# Values estimated by a neural network for materials that may not exist

spinel Co3O4(100) deposited on defect chalcopyrite ZnAl2Se4(100)
functional: ML-r2SCAN+rVV10
remark: this method failed a lab check
work per unit area to separate the interface into two free surfaces: 1.85 J m⁻²